At the ML-HSE level, melt-quenched amorphous 37.4SiO2-17Ta2O5-28.1MgO-17.5TiO2 (mol%) (remark: a learned potential made the glass) shows a predicted E_gap (incl. tail states) of 4.57 eV. According to ML-HSE, melt-quenched amorphous As19Sb10Ge7S27Se37 (remark: a learned potential made the glass) has a predicted band gap excluding tail states of 2.40 eV. At the ML-r²SCAN level, melt-quenched amorphous 89.2SiO2-8.2TiO2-2.6Al2O3 (mol%) (remark: a learned potential made the glass) shows a predicted E_gap (incl. tail states) of 3.76 eV. At the ML-HSE level, melt-quenched amorphous Ge0.49Mg0.32Ta0.19O1.121N0.436 (remark: a learned potential made the glass) shows a predicted E_gap (incl. tail states) of 3.74 eV. At the ML-HSE level, melt-quenched amorphous 67.5SiO2-17.2La2O3-15.2Y2O3 (mol%) (remark: a learned potential made the glass) shows a predicted E_gap (incl. tail states) of 5.75 eV. According to ML-HSE, amorphous Sb32Te42As26 (remark: a learned potential made the glass) has a predicted band gap excluding tail states of 1.25 eV. At the ML-HSE level, melt-quenched amorphous 62La2O3-38Al2O3 (mol%) (remark: a learned potential made the glass) shows a predicted E_gap (incl. tail states) of 5.02 eV. At the ML-r2SCAN+D3 level, melt-quenched amorphous As28Al11Ga13Te34Se14 (remark: a learned potential made the glass) shows a predicted band gap excluding tail states of 1.34 eV. At the ML-r²SCAN level, melt-quenched amorphous 30Al2O3-23.8Ta2O5-46.2SiO2 (mol%) (remark: a learned potential made the glass) shows a predicted E_gap (incl. tail states) of 3.77 eV. According to ML-HSE, melt-quenched amorphous Si41Te39S20 (remark: a learned potential made the glass) has a predicted band gap excluding tail states of 2.09 eV. According to ML-HSE, melt-quenched amorphous As28Sb23Se23Te26 (remark: a learned potential made the glass) has a predicted band gap excluding tail states of 1.53 eV. At the ML-r²SCAN level, melt-quenched amorphous 34.3Al2O3-57.1SiO2-8.6La2O3 (mol%) (remark: a learned potential made the glass) shows a predicted E_gap (incl. tail states) of 4.27 eV. At the ML-HSE level, amorphous Y77As23 oxide (remark: a learned potential made the glass) shows a predicted E_gap (incl. tail states) of 4.77 eV. According to ML-r2SCAN+D3, melt-quenched amorphous Si26Ga18Te56 (remark: a learned potential made the glass) has a predicted band gap excluding tail states of 1.35 eV. According to ML-HSE, melt-quenched amorphous 55.2SiO2-29.9SrO-14.9Al2O3 (mol%) (remark: a learned potential made the glass) has a predicted E_gap (incl. tail states) of 5.44 eV. At the ML-HSE level, melt-quenched amorphous Ge27S65Te8 (remark: a learned potential made the glass) shows a predicted band gap excluding tail states of 2.75 eV. At the ML-r²SCAN level, melt-quenched amorphous Si0.83Mg0.17O1.073N0.505 (remark: a learned potential made the glass) shows a predicted E_gap (incl. tail states) of 3.57 eV. According to ML-r²SCAN, melt-quenched amorphous Si0.75Mg0.25O1.187N0.375 (remark: a learned potential made the glass) has a predicted E_gap (incl. tail states) of 3.59 eV. At the ML-HSE level, melt-quenched amorphous 59.6SiO2-34TiO2-6.4Al2O3 (mol%) (remark: a learned potential made the glass) shows a predicted E_gap (incl. tail states) of 4.53 eV. According to ML-r²SCAN, melt-quenched amorphous Si0.92La0.08O1.425N0.356 (remark: a learned potential made the glass) has a predicted E_gap (incl. tail states) of 3.55 eV. According to ML-HSE, melt-quenched amorphous Sb32Si8S17Se43 (remark: a learned potential made the glass) has a predicted band gap excluding tail states of 2.18 eV. At the ML-r²SCAN level, melt-quenched amorphous 72.8Al2O3-24.6SiO2-2.6Y2O3 (mol%) (remark: a learned potential made the glass) shows a predicted E_gap (incl. tail states) of 4.25 eV. At the ML-HSE level, melt-quenched amorphous La0.72Si0.28O1.113N0.351 (remark: a learned potential made the glass) shows a predicted E_gap (incl. tail states) of 3.87 eV. At the ML-HSE level, melt-quenched amorphous 87SiO2-13MgO (mol%) (remark: a learned potential made the glass) shows a predicted E_gap (incl. tail states) of 5.82 eV.